Estimated by a model fitted to DFT

| Formula | Space group | System | Method | Result |
|---|---|---|---|---|
| monoclinic hafnia | No. 14 | pair made of Sr incorporated on the Hf sublattice and a Co interstitial defect (Sr_Hf–Co_i) | ML-HSE06 hybrid DFT | complex binding energy (positive means attraction) for Fermi energy at mid-gap 1.25 eV |
| corundum (aluminum oxide) | - | pair made of Ca incorporated on the Al sublattice and Ta incorporated on the Al sublattice (Ca_Al–Ta_Al) | estimated HSE06 hybrid DFT | complex binding energy (positive means attraction) for neutral pair from neutral constituents 5.6 eV |
| cubic diamond (carbon) | - | pair made of a substitutional Ti dopant and a Ni interstitial defect (Ti_C–Ni_i) | ML-HSE06 hybrid DFT | complex binding energy (positive means attraction) for Ti_C× + Ni_i′ → (Ti_C-Ni_i)′ 1.58 eV |
| gallium(III) oxide (Ga2O3) | No. 12 | Au interstitial migration, β-phase, charge state +3 | estimated r2SCAN meta-GGA | migration barrier 1.07 eV |